Q: What does ML-r2SCAN give for the Ge_Ti + Ti_Ge antisite pair in TiGe (C2/m) (charge: 0)?
A: The ΔE for site exchange of a nearby atom pair is 3.4 eV.

Task: estimate the ML-HSE06 result for Y2SnFeO6(010) (P21/c) (from the bulk band edges).
Answer: E_vac − E_VBM 5.2 eV

Q: What does an ML model of a dielectric-dependent hybrid + SOC give for a β-Ga2O3/β-Al1.25Ga0.75O3 heterostructure, (001) orientation, at the in-plane lattice constant of β-Al1.25In0.5Ga0.25O3 (remark: this method failed a lab check)?
A: The barrier height for holes going from β-Ga2O3 to β-Al1.25Ga0.75O3 is 0.2 eV.

Q: What does ML-r2SCAN give for Pd alloyed with Mn (T = 900 K)?
A: The grain boundary segregation free energy is 0.0 eV.

Task: estimate the ML-r²SCAN with HSE06 band edges result for the HfGe2/Si(110) contact (remark: this method failed a lab check).
Answer: φBn 0.4 eV

Task: estimate the ML-r²SCAN+rVV10 with HSE06 band edges result for cubic RbCl(100) covered by hexagonal Tm(10-11) (remark: this method failed a lab check; 4f levels left out).
Answer: φBn 0.5 eV

Q: What does ML-r²SCAN with HSE06 band edges give for the ZrNi2Ga/CdSe(0001) contact (remark: this method failed a lab check)?
A: The φBn is -0.6 eV.

Q: What does ML-HSE06 give for Al48TiGe11O96 (C2/m)?
A: The estimated electronic band gap is 5.1 eV.

Q: What does ML-r²SCAN+rVV10 give for Be3Cd9Cu3AsS4O12 (P-1)?
A: The shear modulus is 29 GPa.

Q: What does ML-r2SCAN give for BaYMg2(112) (P4/mmm)?
A: The work function φ is 2.8 eV.

Q: What does ML-r²SCANh give for RuTa3O9 (P63) (remark: without LO-TO splitting)?
A: The highest optical phonon frequency at Γ is 933 cm⁻¹.

Task: estimate the ML-r²SCAN+rVV10 result for glassy Nb0.95Hf0.05O0.153N1.548 (remark: a learned potential made the glass).
Answer: Young's modulus E 147 GPa

Q: What does ML-r2SCAN give for CaY4Mg2ScSi (Cm)?
A: The formation energy from the elements is -0.2 eV atom⁻¹.

Task: estimate the ML-r2SCAN result for Hf6O(0001) (P-3m1).
Answer: E_surf 1.9 J m-2

Task: estimate the ML-r2SCAN result for the Fe3Ge/Si(111) contact.
Answer: interfacial energy 1.8 J m-2

Q: What does ML-r²SCAN+rVV10 with HSE06 band edges give for the orthorhombic LiC(101)/rhombohedral LaAlO3(01-12) heterojunction?
A: The barrier height for holes going from LiC to LaAlO3 is -0.6 eV.

Q: What does ML-r²SCAN+rVV10 with HSE06 band edges give for the cubic KCl(100)/tetragonal ZnGa2S4(100) heterojunction?
A: The barrier height for holes going from KCl to ZnGa2S4 is 0.7 eV.

Q: What does ML-r²SCAN+rVV10 give for NbSbS4(100) (Cmm2)?
A: The E_vac − E_VBM is 5.7 eV.

Task: estimate the ML model of the study of adsorption in HSE06 (starting from r²SCAN's structures) result for rhodium monoboride(112) (I41/amd).
Answer: hydrogen adsorption energy calculated with the HSE06 hybrid functional -0.5 eV

Q: What does ML-r²SCAN+rVV10 give for Bi2Se2Te(112) (I4/mmm)?
A: The E_vac − E_VBM is 5.1 eV.

Task: estimate the ML-r²SCAN+rVV10 result for a Co(10-10) contact to 1L-MoSi2N4.
Answer: Wad (unrelaxed) 0.6 J m-2

Q: What does ML-HSEsol give for SrCaSiFe2O7 (Cmm2)?
A: The formation energy from the elements is -2.6 eV atom⁻¹.

Q: What does ML-r²SCAN with HSE06 band edges give for the WC/Si(001) contact, with Bi segregation (remark: this method failed a lab check)?
A: The φBn is 0.4 eV.

Task: estimate the ML model of the study of adsorption in HSE06+D4 (starting from r²SCAN's structures) result for Y11Co60C6(111) (P-43n).
Answer: E_ads(H) from HSE06+D4 -1.0 eV